{"compound": "LaNiRuGe2", "space_group": "I-4m2", "method": "ML-r2SCAN meta-GGA", "cohesive energy [eV/atom]": 5.22}
{"compound": "tetragonal CaO₂", "space_group": "#139", "method": "ML-r2SCAN meta-GGA", "cohesive energy [eV/atom]": 4.61}
{"compound": "orthorhombic PtAg₁₄Au", "space_group": "#38", "method": "ML-r2SCAN meta-GGA", "cohesive energy [eV/atom]": 3.05}
{"compound": "orthorhombic Rb₅Y₂", "space_group": "#72", "method": "ML-r2SCAN meta-GGA", "cohesive energy [eV/atom]": 1.74}
{"compound": "YbLa", "space_group": "Pm-3m", "method": "ML-r2SCAN meta-GGA", "cohesive energy [eV/atom]": 3.07}
{"compound": "cubic Hf₄Be₂O", "space_group": "#227", "method": "ML-r2SCAN meta-GGA", "cohesive energy [eV/atom]": 5.99}
{"compound": "cubic HfMo₂O₈", "space_group": "#198", "method": "ML-r²SCAN+rVV10", "cohesive energy [eV/atom]": 6.36}
{"compound": "cubic Ta₂VGa", "space_group": "#225", "method": "ML-r2SCAN meta-GGA", "cohesive energy [eV/atom]": 6.01}
{"compound": "cubic K₄Ge₃Si₂₀", "space_group": "#223", "method": "ML-r2SCAN meta-GGA", "cohesive energy [eV/atom]": 4.05}
{"compound": "Ca3HfFe8", "space_group": "R3m", "method": "ML-r2SCAN meta-GGA", "cohesive energy [eV/atom]": 4.00}
{"compound": "YAuIn5", "space_group": "P4/mmm", "method": "ML-r2SCAN meta-GGA", "cohesive energy [eV/atom]": 3.16}
{"compound": "trigonal Zr₃Ti₃BeSiGe", "space_group": "#164", "method": "ML-r2SCAN meta-GGA", "cohesive energy [eV/atom]": 5.38}
{"compound": "Tm5Mg7Cu4GePt3", "space_group": "P-1", "method": "ML-r2SCAN meta-GGA", "cohesive energy [eV/atom]": 4.03}
{"compound": "hexagonal Ti₂Mn₃", "space_group": "#176", "method": "ML-r2SCAN meta-GGA", "cohesive energy [eV/atom]": 3.88}
{"compound": "tetragonal HfTi₂InN", "space_group": "#123", "method": "ML-r2SCAN meta-GGA", "cohesive energy [eV/atom]": 5.51}
{"compound": "cubic CuCo₄S₈", "space_group": "#216", "method": "ML-r2SCAN meta-GGA", "cohesive energy [eV/atom]": 3.96}
{"compound": "rhombohedral NaYMgCdSe₂S₂", "space_group": "#160", "method": "ML-r2SCAN meta-GGA", "cohesive energy [eV/atom]": 3.96}
{"compound": "monoclinic KHg₃F₇", "space_group": "#12", "method": "ML-r2SCAN meta-GGA", "cohesive energy [eV/atom]": 2.64}
{"compound": "orthorhombic Sr₆Rh₂Sn", "space_group": "#71", "method": "ML-r2SCAN meta-GGA", "cohesive energy [eV/atom]": 3.13}
{"compound": "Ba7Sr21Y8", "space_group": "C2", "method": "ML-r2SCAN meta-GGA", "cohesive energy [eV/atom]": 2.30}
{"compound": "tetragonal NbTi₃Pd₁₂", "space_group": "#123", "method": "ML-r2SCAN meta-GGA", "cohesive energy [eV/atom]": 4.94}
{"compound": "SrCu2GeP", "space_group": "I4mm", "method": "ML-r2SCAN meta-GGA", "cohesive energy [eV/atom]": 3.92}
{"compound": "orthorhombic Ti₁₂MnIn₂Sb₆As₂", "space_group": "#71", "method": "ML-r2SCAN meta-GGA", "cohesive energy [eV/atom]": 4.30}
{"compound": "cubic ZrCuNiAl", "space_group": "#216", "method": "ML-r2SCAN meta-GGA", "cohesive energy [eV/atom]": 4.96}